Properties predicted by machine learning for known or invented materials:

Within ML-r2SCAN+rVV10, chalcopyrite CuAlTe2(001) deposited on rhombohedral BiFeO3(11-20) (remark: this method failed a lab check) is found to have a separation work of 1.41 J/m^2.

ZnIn2SiSb2As2 (I-42m) was studied in ML-DFT (r2SCAN), where its direction-averaged coefficient of linear thermal expansion (CLTE) at 300 K equals 6.5 10⁻⁶/K.

amorphous SiO2/HfO2 with an oxide layer of 50% Ca and 50% Pr was studied in ML-DFT (r2SCAN) (remark: a learned potential made the glass; this method failed a lab check; the HfO2 is largely crystalline), where its change in threshold voltage equals -0.777 V.

Within ML-r2SCAN+rVV10, Cd(0001)/h-BN monolayer is found to have an unrelaxed W_sep of 0.32 J/m^2.

Within ML-hybrid DFT (HSE06), Li7ScHf2N6 (P-31m) is found to have an optical dielectric constant of 5.98.

Within ML-DFT (r2SCAN), Y3Mg2VS8 (R-3m) is found to have a K0 of 70 GPa.

TaPt3 on top of AlGaAs2(001) was studied in ML-DFT (r2SCAN), where its areal energy density of the interface equals 0.84 J/m^2.

Within ML-r2SCAN with HSE06 band edges, PtAl2 on BeTe(001) (remark: this method failed a lab check) is found to have a φBn of 1.79 eV.

Within ML-r2SCAN+rVV10, the (100) surface of Bi4TaO4(AsO4)3 (P-4) (from the bulk band edges) is found to have an E_vac − E_VBM of 7.34 eV.

amorphous La76Hf24 oxide was studied in ML-r2SCAN+rVV10 (remark: a learned potential made the glass), where its formation energy per atom (E_form) equals -3.72 eV atom⁻¹.

Within ML-r2SCAN+rVV10, tetragonal KAlF4(001) deposited on monoclinic LaTaO4(100) (remark: this method failed a lab check) is found to have a separation work of 0.64 J/m^2.

Within ML-DFT (r2SCAN), Li2AcAlS4 (I-42m) is found to have an effective mass of electrons of 0.50 m_e.

Within ML-DFT (r2SCAN), Sr3In8Sn3 (Cm) is found to have an E_form of -0.37 eV atom⁻¹.

Oxygen on the fluorine site (OF) in K3ScF6 (P21/c) was studied in ML-r2SCAN with HSE06 band edges (remark: further charges may be stable), where its transition level ε(+1/0) measured from the VBM equals 1.99 eV.

Within ML-DFT (r2SCAN), BeLi2GaF8 (P-1) (remark: without LO-TO splitting) is found to have a top zone-centre optical mode of 796 1/cm.

Sc(10-10)/WS2 monolayer was studied in ML-r2SCAN+rVV10 with HSE06 band edges (remark: this method failed a lab check), where its φBn equals 0.75 eV.

Within ML-r2SCAN with HSE06 band edges, phosphorus on the nitrogen site (PN) in GaN (gallium nitride) (F-43m) (in the growth regime where the defect forms most readily) (remark: further charges may be stable) is found to have a defect formation enthalpy with the Fermi energy at midgap of 2.58 eV.

Within ML-r2SCAN+rVV10, IrO2(110)/SnS monolayer is found to have an unrelaxed W_sep of 2.58 J/m^2.

amorphous Nb1O2.14P0.24 on Ga2AsSb was studied in ML-r2SCAN with hybrid band edges (remark: a learned potential made the glass; this method failed a lab check), where its conduction band offset (Nb1O2.14P0.24 relative to Ga2AsSb) equals 1.05 eV.

amorphous P0.8Sc0.2O2.3 on Si was studied in ML-r2SCAN with hybrid band edges, after melting in r2SCAN (remark: this method failed a lab check), where its conduction band offset (P0.8Sc0.2O2.3 relative to Si) equals 3.69 eV.

Within ML-r2SCAN+rVV10, Ga and Te on each other's sites in MgGaAsTe (Pca21) (charge: 0) is found to have an antisite pair formation energy (nearby sites) of 3.61 eV.

Within ML-DFT (r2SCAN), Al4Zn4Sb4TeSe3 (C2/m) is found to have a clamped-ion permittivity ε∞ computed with the r2SCAN functional of 8.4.

Within ML-DFT (r2SCAN), the (110) surface of Ba7In3O2 (Cmmm) is found to have a workfunction of 2.27 eV.

CsCuMnTe2 (P3m1) was studied in ML-r2SCAN+rVV10, where its effective mass of holes equals 0.68 m_e.